{"compound": "NiTe2/1L WS2", "method": "ML-r2SCAN+rVV10", "unrelaxed work of separation [J/m²]": 0.29}
{"compound": "HfTe2/1L PtTe2", "method": "ML-r2SCAN+rVV10", "unrelaxed work of separation [J/m²]": 0.25}
{"compound": "Sb(0001)/1L SnO", "method": "ML-r2SCAN+rVV10", "unrelaxed work of separation [J/m²]": 0.24}
{"compound": "monolayer SnSe2 on TiC(100)", "method": "ML-r2SCAN+rVV10", "unrelaxed work of separation [J/m²]": 0.62}
{"compound": "Ti3C2Cl2/1L WS2", "method": "ML-r2SCAN+rVV10", "unrelaxed work of separation [J/m²]": 0.29}
{"compound": "ZrTe2/1L Bi2Te3", "method": "ML-r2SCAN+rVV10", "unrelaxed work of separation [J/m²]": 0.25}
{"compound": "monolayer WSSe (S side down) on Pd(100)", "method": "ML-r2SCAN+rVV10", "unrelaxed work of separation [J/m²]": 1.50}
{"compound": "Bi(01-12)/1L ZrS2", "method": "ML-r2SCAN+rVV10", "unrelaxed work of separation [J/m²]": 0.38}
{"compound": "monolayer Sb2Te3 on Ag(100)", "method": "ML-r2SCAN+rVV10", "unrelaxed work of separation [J/m²]": 0.85}
{"compound": "Mo(100)/1L WSe2", "method": "ML-r2SCAN+rVV10", "unrelaxed work of separation [J/m²]": 1.53}
{"compound": "monolayer InSe on Ir(100)", "method": "ML-r2SCAN+rVV10", "unrelaxed work of separation [J/m²]": 2.04}
{"compound": "HfSiS/1L MoSSe (S side down)", "method": "ML-r2SCAN+rVV10", "unrelaxed work of separation [J/m²]": 0.30}
{"compound": "monolayer PbI2 on TaC(100)", "method": "ML-r2SCAN+rVV10", "unrelaxed work of separation [J/m²]": 0.36}
{"compound": "NbN(100)/1L GeS", "method": "ML-r2SCAN+rVV10", "unrelaxed work of separation [J/m²]": 1.68}
{"compound": "monolayer GaTe on ZrC(100)", "method": "ML-r2SCAN+rVV10", "unrelaxed work of separation [J/m²]": 0.44}
{"compound": "TiS2/1L BiOBr", "method": "ML-r2SCAN+rVV10", "unrelaxed work of separation [J/m²]": 0.23}